Within ML-r2SCAN+rVV10, SiTcCu2 [Imma] is found to have a net magnetic moment of 0.000 μB per atom.

Within ML-r²SCAN, Ca5Ir6O18 [Im-3] is found to have an absorption of a small sphere in water (700 to 1350 nm) of 13.6 μm²/μm³.

Zn3Cs2GeP4 [C222] was studied in ML-r²SCAN, where its r2SCAN gap without the coupling equals 0.26 eV.

Tl2NpLiBaS12 [C2221] was studied in ML-r2SCAN shifted to the HSE06 gap, where its onset of direct absorption at 10 per μm equals 2.30 eV.